# ML estimates for real and hypothetical materials

Calculations on Y₂Ir₄Ga₃Sb (space group P4̄m2, tetragonal) with ML-r²SCAN yield a density of 11.4 g/cm3.
Calculations on Li₂NiO (space group P6₃/mmc, hexagonal) with ML-r²SCAN yield a density of 3.86 g/cm3.
Calculations on Sr4Pd3 (space group R-3m) with ML-r²SCAN yield a density of 5.37 g/cm3.
With ML-r²SCAN+rVV10, we obtain for C10H4O9Ba2 (space group C2/c) a density of 3.14 g/cm3.
Calculations on Hf₇Nb₇Al₉Rh (space group Pmmm, orthorhombic) with ML-r²SCAN yield a density of 8.68 g/cm3.
With ML-r²SCAN+rVV10, we obtain for Zn₅Cr₂Mo₃C₁₀ (space group Amm2, orthorhombic) a density of 6.50 g/cm3.
Calculations on Sr₃P₂ (space group Pnma, orthorhombic) with ML-r²SCAN yield a density of 3.55 g/cm3.
Calculations on TiSnSO₇ (space group Cm, monoclinic) with ML-r²SCAN+rVV10 yield a density of 4.01 g/cm3.
With ML-r²SCAN+rVV10, we obtain for Ba7Pb28SeS35 (space group Ibca) a density of 6.86 g/cm3.
With ML-r²SCAN+rVV10, we obtain for In₁₀Ga₆Sb₃Te₁₁ (space group P422, tetragonal) a density of 5.94 g/cm3.
With ML-r²SCAN, we obtain for CaCu3Se16ClO3 (space group C2/m) a density of 4.56 g/cm3.
With ML-HSE, we obtain for Ca₅Sn₂As₆ (space group P2/m, monoclinic) a density of 4.27 g/cm3.